Estimated by a model fitted to DFT

Within estimated HSE06, a Ni atom occupying a Si site next to Se substituting for Si in diamond cubic Si [Fd-3m] is found to have a pair binding energy for a Fermi level at mid-gap of 1.36 eV.

Nb on Ga's site next to Ti on Ga's site in monoclinic Ga2O3 was studied in ML-estimated HSE06, where its pair binding energy for a Fermi level at the conduction band's bottom equals 0.03 eV.

A vacancy on the Zr sublattice and a single Al atom replacing Zr side by side in monoclinic ZrO2 was studied in ML-predicted HSE06, where its binding energy (positive if they attract) (Al_Zr(0) + v_Zr(0) → Al_Zr–v_Zr(0)) equals 1.09 eV.

Within estimated HSE06, Ag on Al's site next to C on Al's site in α-Al2O3 is found to have a binding energy (positive if they attract) (Ag_Al(-1) + C_Al(+1) → Ag_Al–C_Al(0)) of 1.45 eV.